# Estimates from a network trained on simulations (not simulated directly)

| Crystal | Method | Shortest distance across [Å] |
|---|---|---|
| rhombohedral diyttrium carbide (0001)/orthorhombic AlInN$_2$(100) [wurtzite (11-20)] interface, coincidence cell 2 | ML-r²SCAN+rVV10 | 2.2 |
| monoclinic Sb$_2$AsS$_2$(20$\bar{1}$)/silica(100) [I$\bar{4}$2d] interface | ML-r²SCAN+rVV10 | 2.0 |
| rhombohedral KSmS$_2$(10$\bar{1}$1)/hexagonal molybdenum ditelluride (0001) interface | ML-r²SCAN+rVV10 | 3.5 |
| cubic argon(110)/rhombohedral Ba$_3$As$_2$O$_8$(01$\bar{1}$5) interface | ML-r²SCAN+rVV10 | 3.2 |
| high-temperature barium metasilicate (001)/orthorhombic germanium difluoride (100) interface | ML-r²SCAN+rVV10 | 1.9 |
| P-3m1 Mg3Sb2(0001) on Fm-3m TaC(100) | ML-r²SCAN+rVV10 | 2.2 |
| cubic boron phosphide (111)B/rhombohedral zinc hexafluorostannate (01$\bar{1}$2) interface | ML-r²SCAN+rVV10 | 1.4 |
| cubic lithium chloride (100)/rhombohedral barium hexafluorogermanate (11$\bar{2}$0) interface | ML-r²SCAN+rVV10 | 1.9 |
| rhombohedral CaGa$_2$As$_2$(20$\bar{2}$5)/fcc copper(100) interface, coincidence cell 2 | ML-r²SCAN+rVV10 | 2.4 |
| trigonal tantalum hemicarbide (0001)/orthorhombic Sr$_2$PdO$_3$(001) interface | ML-r²SCAN+rVV10 | 2.0 |
| cubic cobalt aluminide (100)/hexagonal aluminum nitride (10$\bar{1}$0) interface | ML-r²SCAN+rVV10 | 1.9 |
| cubic lead sulfide (110)/tetragonal yttrium pyrogermanate (100) interface | ML-r²SCAN+rVV10 | 2.2 |
| orthorhombic Na$_2$PtO$_2$(011)/tetragonal palladium sulfide (001) interface | ML-r²SCAN+rVV10 | 2.1 |
| rhombohedral Zr$_3$O(0001)/cubic LuPd(110) interface | ML-r²SCAN+rVV10 | 2.7 |
| trigonal thulium oxysulfide (0001)/cubic LiZn(111) interface | ML-r²SCAN+rVV10 | 1.9 |
| orthorhombic molybdenum digermanide (100)/gallium nitride (0001) [P6$_3$/mmc] interface | ML-r²SCAN+rVV10 | 2.0 |